Estimated by a model fitted to DFT

ML-estimated r2SCAN predicts that Sb in interstitial configuration [+3] in Al2O3 in C2/m (θ-phase) has a migration barrier of 1.36 eV.
ML-HSE06 predicts that an empty Ge lattice site in the first coordination shell of an extra Be atom between lattice sites in germanium (remark: shallow levels aren't counted) has a -1/-2 ionization level above the VBM of 0.32 eV.
estimated r2SCAN predicts that C_int in the +4 charge state in GeO2 in P3121 (α-quartz) has a migration barrier of 1.31 eV.
surrogate HSE06 predicts that an interstitial Fe atom as a nearest neighbour of the Ta_Hf substitutional defect in monoclinic HfO2 (remark: shallow levels aren't counted) has an energy of the -2/-3 transition below the conduction band bottom of 0.01 eV.
estimated HSE06 gives migration of interstitial B in Y2O3 in Ia-3 (bixbyite, charge +3) an activation energy for migration of 2.09 eV.
ML-HSE06 gives a vacancy left by a missing Si atom directly beside an extra K atom between lattice sites in β-Si3N4 a stabilization energy of the pair in v_Si(-2) + K_i(+1) → v_Si–K_i(-1) of 3.28 eV.
ML-estimated r2SCAN predicts that Mg migration by the vacancy mechanism in SiC in P63mc (4H, on C's site, paired with a vacancy of C, charge -2) has a kinetic barrier to long-range diffusion of 4.65 eV.
surrogate r2SCAN predicts that Ta_int, q = +5 in ZrO2 in P42/nmc (tetragonal) has a long-range migration barrier of 2.86 eV.
estimated HSE06 predicts that one Be atom in place of a host Ca atom immediately neighbouring Li substituting for Ca in fluorite CaF2 has a binding energy (positive if they attract) (Be_Ca(+1) + Li_Ca(0) → Be_Ca–Li_Ca(+1)) of 0.79 eV.
ML-HSE06 gives a complex of the F_P substitutional defect and Si on the In sublattice at nearest-neighbour separation in ZB InP an energy gain upon F_P(0) + Si_In(+1) + e⁻ → F_P–Si_In(0) of 0.84 eV.
ML-HSE06 predicts that Zr migration by the vacancy mechanism in CdTe in F-43m (zinc-blende, on Cd's site, paired with a vacancy of Cd, charge 0) has a migration barrier of 1.42 eV.
surrogate HSE06 gives migration of interstitial Hf in Cu2O in Pn-3m (cuprite, charge +2) a migration barrier of 0.88 eV.
surrogate HSE06 predicts that K on Si's site next to S on O's site in α-quartz SiO2 (remark: shallow levels aren't counted) has a thermodynamic +2/+1 level above the valence band of 2.12 eV.
surrogate r2SCAN gives the Ni_Si-V_Si pair in CoSi2 in Fm-3m (fluorite-type) a migration barrier of 1.72 eV.
estimated HSE06 gives the nearest-neighbour pair of a vacancy left by a missing Al atom and one F atom in an interstitial position in zinc-blende AlAs a binding energy (attraction positive) for v_Al(-1) + F_i(+1) → v_Al–F_i(0) of 1.69 eV.
surrogate HSE06 gives Fe on Ga's site next to Si on N's site in wurtzite GaN in P63mc (remark: shallow levels aren't counted) a +1/0 level, VBM-referenced of 1.03 eV.